Surrogate-model predictions

At the ML-HSE06 level, an I dopant on an O site neighboring the O vacancy in baddeleyite-type HfO2 shows an Eb for Fermi level in the middle of the gap (positive = bound) of 1.12 eV. At the ML-predicted HSE06 level, a F dopant on an O site neighboring a K dopant on a Ti site in tetragonal SrTiO3 (I4/mcm) shows an Eb for (F_O–K_Ti)⁺¹ formed from F_O⁺¹ + K_Ti⁰ (positive = bound) of 0.5 eV. According to estimated HSE06, a Na dopant on a Ti site neighboring the O vacancy in anatase TiO2 (I41/amd) has an Eb for neutral pair from neutral constituents (positive = bound) of 5.28 eV. At the surrogate HSE06 level, a Ga dopant on a Si site neighboring a H interstitial in alpha-quartz SiO2 shows an Eb for neutral pair from neutral constituents (positive = bound) of 6 eV. According to surrogate HSE06, a C dopant on a N site neighboring a Li interstitial in 2H-AlN has an Eb for (C_N–Li_i)⁰ formed from C_N⁻¹ + Li_i⁺¹ (positive = bound) of 0.98 eV. According to surrogate HSE06, a Sb dopant on a Si site neighboring a Na interstitial in 4H-SiC (P63mc) has an Eb for neutral pair from neutral constituents (positive = bound) of 0.19 eV. According to estimated HSE06, a substitutional Pd impurity neighboring a N interstitial in diamond cubic Si (Fd-3m) has an Eb for neutral pair from neutral constituents (positive = bound) of 1.4 eV. According to ML-HSE06, a substitutional N impurity neighboring a Cr interstitial in C (Fd-3m) has an Eb for (N_C–Cr_i)⁺² formed from N_C⁺¹ + Cr_i⁺¹ (positive = bound) of 0.37 eV. At the ML-predicted HSE06 level, Ag on Ga's site next to Hf on In's site in InGaZnO4 (P2/m) (an ordered alloy) shows an Eb for neutral pair from neutral constituents (positive = bound) of 2.59 eV. At the ML-estimated HSE06 level, a Ga dopant on a Si site neighboring a K dopant on a Si site in sinoite (Si2N2O) shows an Eb for (Ga_Si–K_Si)⁺² formed from Ga_Si⁺¹ + K_Si⁺¹ (positive = bound) of 0.86 eV. According to ML-HSE06, Cl on O's site next to interstitial N in monoclinic ZrO2 (P21/c) has an Eb for (Cl_O–N_i)⁰ formed from Cl_O⁺¹ + N_i⁻¹ (positive = bound) of 0.48 eV. At the ML-HSE06 level, Bi on Ge's site next to interstitial O in diamond-cubic Ge (Fd-3m) shows an Eb for Fermi level in the middle of the gap (positive = bound) of 0.01 eV.